Estimates, from a fitted model

# ML-estimated energy gap [eV]; ML-estimated average volume per atom [Å³]; ML-estimated total thermal conductivity [W/(m K)]
ErHf₃N₅, 1.6 12.34 4.7
RbDyTe₂, 2.3 36.8 1.5
LaHo₂Ti₂ClO₈, 3.5 13.67 1.8
CuAl₀.₃₇Ga₀.₆₃SSe, 2.4 20.1 2.3
Ag₂CdSnS₄, 1.8 24.2 1.0
NaInSiS₄, 3.3 24.2 1.5
CuGaTe₁.₅Se₀.₅, 1.3 25.5 3.6
RbEuH₃, 2.2 19.77 3.1
Tl₂Fe₃S₃.₆Te₀.₄, 0.77 21.6 1.2
TbVNO2, 0.9 11.37 3.7
ZrGeTe₃.₇₆S₀.₂₄, 0.55 28.6 1.0
Ga₀.₉Zn₀.₁Sb₀.₉Te₀.₁, 0.77 28.4 5.8
rhombohedral RbTb₀.₂Lu₀.₈S₂ (R-3m), 3.8 26.4 2.2
CsTi0.13W1.87O6, 3.2 15.70 1.8
Mg₀.₇Ca₀.₃Bi₂O₆, 2.0 13.01 7.2
Ti3N4, 0.9 9.56 7.1
Cs0.58Rb0.42PbI3, 2.0 44.7 0.24
Ba₂GaNbO₆, 3.7 13.11 3.6
K₄Ga₀.₁₅Nb₁.₈₅S₁₁, 2.2 25.8 1.2
Co₀.₉₈Ni₀.₀₂O₁.₈₈, 1.1 10.26 20
Cu₀.₇₃₅Ga₀.₇₁Ge₀.₂₈₅S₁.₉₂Pt₀.₀₈, 2.0 19.29 2.1
Li₂TiInAg₃Te₆, 0.67 27.7 0.57
KMgAg2S6, 2.1 22.8 0.75
Si₀.₉₂Ge₀.₀₈O₂, 7.9 12.79 4.3